Estimated by a model fitted to DFT

{"formula": "cubic CoGa(110) deposited on tetragonal Ta5Ge3(110)", "xc": "surrogate r2SCAN+rVV10", "ideal work of separation [J/m²]": 3.88}
{"formula": "Pnnm CaBr2(010) on R3m RbIO3(11-20)", "xc": "surrogate r2SCAN+rVV10", "ideal work of separation [J/m²]": 0.68}
{"formula": "hexagonal Be(0001) deposited on β′-TaRu(101)", "xc": "surrogate r2SCAN+rVV10", "ideal work of separation [J/m²]": 4.26}
{"formula": "Pm-3m VIr3(110) on Cmcm TiSi2(021)", "xc": "surrogate r2SCAN+rVV10", "ideal work of separation [J/m²]": 5.25}
{"formula": "Pm-3n Mo3Ga(110) on Pmc21 ScAlN2(110) [wurtzite (10-10)]", "xc": "surrogate r2SCAN+rVV10", "remark": "this method failed a lab check: work of separation", "ideal work of separation [J/m²]": 2.89}
{"formula": "orthorhombic TiGe2(111) deposited on L10 MnPt(001)", "xc": "surrogate r2SCAN+rVV10", "ideal work of separation [J/m²]": 3.08}
{"formula": "monoclinic Co2Al9(001) deposited on CsCl-type TmTl(110)", "xc": "surrogate r2SCAN+rVV10", "ideal work of separation [J/m²]": 2.25}
{"formula": "tetragonal TiAl3(101) deposited on B20 PdGa(100)", "xc": "surrogate r2SCAN+rVV10", "ideal work of separation [J/m²]": 2.93}
{"formula": "Mo(110) on YF3(111) (β-YF3 structure)", "xc": "surrogate r2SCAN+rVV10", "remark": "this method failed a lab check: a work of adhesion's change between two substrates", "ideal work of separation [J/m²]": 0.79}
{"formula": "I4/mcm Pt3Ge(101) on Pnma Cr3C2(001)", "xc": "surrogate r2SCAN+rVV10", "ideal work of separation [J/m²]": 4.01}
{"formula": "P6/mmm LaCu2(10-10) on P212121 Ag2GeO3(010)", "xc": "surrogate r2SCAN+rVV10", "remark": "this method failed a lab check: work of separation", "ideal work of separation [J/m²]": 3.41}
{"formula": "CsCl-type TlCl(110) deposited on cubic LiBr(110)", "xc": "surrogate r2SCAN+rVV10", "ideal work of separation [J/m²]": 0.61}
{"formula": "TiSi2(111) (Fddd) deposited on orthorhombic OsP2(010)", "xc": "surrogate r2SCAN+rVV10", "remark": "this method failed a lab check: work of separation", "ideal work of separation [J/m²]": 2.28}
{"formula": "cubic HfPdSn(100) deposited on rhombohedral KLaO2(0001)", "xc": "surrogate r2SCAN+rVV10", "ideal work of separation [J/m²]": 0.52}
{"formula": "β-W(100) deposited on face-centered cubic Ni(110)", "xc": "surrogate r2SCAN+rVV10", "ideal work of separation [J/m²]": 5.27}
{"formula": "tetragonal TaMoN(001) deposited on cubic LaSn3(100)", "xc": "surrogate r2SCAN+rVV10", "ideal work of separation [J/m²]": 1.44}
{"formula": "cubic Laves phase PrPt2(110) deposited on cubic AlAs(110)", "xc": "surrogate r2SCAN+rVV10", "remark": "this method failed a lab check: work of separation", "ideal work of separation [J/m²]": 1.95}
{"formula": "fcc Pd(111) deposited on cubic ZrMo2(100)", "xc": "surrogate r2SCAN+rVV10", "ideal work of separation [J/m²]": 5}
{"formula": "orthorhombic Pd3S(001) deposited on orthorhombic V6Si5(011)", "xc": "surrogate r2SCAN+rVV10", "ideal work of separation [J/m²]": 3.4}
{"formula": "CaFe2O4-type SrY2O4(001) deposited on orthorhombic P2O5(100)", "xc": "surrogate r2SCAN+rVV10", "ideal work of separation [J/m²]": 0.69}
{"formula": "tetragonal La2O2Te(103) deposited on tetragonal Tb2O2Te(103)", "xc": "surrogate r2SCAN+rVV10", "ideal work of separation [J/m²]": 1.51}
{"formula": "Fd-3m LaRu2(111) on P21/c MoO2(10-1)", "xc": "surrogate r2SCAN+rVV10", "ideal work of separation [J/m²]": 2.46}
{"formula": "rhombohedral KPrO2(10-14) deposited on rhombohedral Sb2Te3(0001)", "xc": "surrogate r2SCAN+rVV10", "ideal work of separation [J/m²]": 0.45}
{"formula": "hexagonal TaB2(0001) deposited on cubic ScNiBi(110)", "xc": "surrogate r2SCAN+rVV10", "remark": "this method failed a lab check: work of separation", "ideal work of separation [J/m²]": 3.31}